Estimates, from a fitted model

# ML-estimated transverse sound velocity [km s⁻¹]; ML-estimated heat conductivity [W/(m K)]
SmSrGa2 is 2.36 7.6
dibarium germanate is 2.45 2.17
strontium orthogermanate is 2.98 2.61
La2MnMo0.08Ir0.92O6 is 2.49 2.43
HfNiSb3 is 2.22 12.1
RbGaTe2 is 1.44 1.16
HfMgN2 is 4.21 11.4
orthorhombic Ag2O0.8S0.2 [P212121] is 1.38 0.65
K2AgSbSe3 is 1.47 0.485
SmMn2Sn is 2.37 3.50
Ba0.92Ni4Sb4.59Sn7.41 is 2.35 16.9
Ba2GeS2Se2 is 1.88 0.94
CuMoH6O7 [Cc] is 2.44 1.86
ZrNbAl is 3.03 13.9
LuPt0.9Ta0.1Sb is 2.16 1.97
Ba2SrAl2As4 is 2.42 1.08
LaCoAs2 is 2.59 7.4
BaAlSb is 2.29 1.67
K8Zn15.9Cu2.1Sb28 is 1.92 1.50
PdSbSm is 2.20 1.99
Ba0.42Ni4Sb2.1Al9.9 is 3.45 29.1
SrHIO is 1.70 1.76
Nd4La2S9 is 2.62 1.44
Ge0.4Si0.6C1.017B0.015 is 6.5 101
Ba0.42Ni4Sb6.3Sn5.7 is 2.46 21.1
Ti2SeC is 4.36 21.2
cubic V0.8Nb0.2 [Im-3m] is 2.37 19.0